Estimates, from a fitted model

# ML-estimated energy gap [eV]; ML-estimated shear modulus [GPa]; ML-estimated volume modulus [GPa]
BaCaAg2P2: 1.11 38.0 58
Cs$_3$Sb$_2$F$_{0.72}$I$_{8.28}$: 1.95 6.7 12.5
Al$_3$NbSc$_6$O$_2$F$_{28}$: 6.99 42.1 75
LiAl$_2$AgS$_4$ (space group I$\bar{4}$2d): 3.73 22.4 60
Li$_2$Ni$_4$HgP$_4$O$_{16}$: 3.98 53 106
CaMn$_{0.1}$Cr$_{0.9}$H$_2$O$_5$: 2.28 22.0 50.0
Pd$_{0.03}$Ga$_{3.97}$As$_3$Zn: 1.02 38.0 65
Cs2CoSe2: 2.14 7.7 18.7
CaGa$_2$O$_{0.01}$S$_{3.99}$: 3.83 24.8 43.9
Bi2Te2.7S0.3: 0.22 19.0 36.7
YScHg3S6: 1.91 21.7 54
Zn0.3Mg0.7WO4: 4.09 62 155
Cu2BeGeS4 (space group Pmn21): 2.47 40.9 94
CsK$_{0.32}$Na$_{7.68}$B$_{21}$O$_{36}$: 4.76 25.4 36.8
As$_2$Hg$_3$Se$_8$ (space group P2$_1$/c): 1.59 12.3 25.7
Ce$_4$TiS$_4$O$_4$: 1.22 43.4 95
NaNiC$_3$N$_3$: 2.83 14.8 27.6
Nb$_{0.08}$Ga$_4$Bi$_{1.92}$O$_9$: 2.86 52 101
BaTi$_{0.4}$Zr$_{0.6}$O$_3$: 3.40 102 153
CsMg$_4$Ga$_5$O$_{12}$: 4.74 58 119
NdZnAs$_{0.99}$Sb$_{0.01}$O: 1.82 42.5 85
CsYSiS$_4$: 3.76 14.5 25.4
La$_{0.96}$Ce$_{0.04}$Br$_{2.25}$I$_{0.75}$: 4.14 12.9 29.1
Cu$_2$ZnSnS$_{3.3}$Se$_{0.7}$: 1.44 28.1 69
LiPSe$_4$Sr: 2.59 14.2 28.8
Nd(BiS$_2$)$_3$: 0.94 25.3 51
Mo$_{0.94}$Ta$_{0.06}$Se$_2$: 1.45 33.1 46.3
C$_{10}$H$_6$Ga$_{0.03}$Al$_{0.97}$Br: 2.51 4.62 10.2
NiO$_{0.88}$F$_{0.12}$: 3.78 79 183
AlZn$_2$CuS$_4$: 3.21 34.6 86
CsAg$_5$Te$_{2.94}$S$_{0.06}$: 0.64 11.0 32.9
In$_{0.08}$Ga$_{0.92}$N: 2.97 107 188